{"compound": "InGaAs2O8", "space_group": "I-4", "method": "ML-r2SCAN meta-GGA", "hole mass [m_e]": 5.0}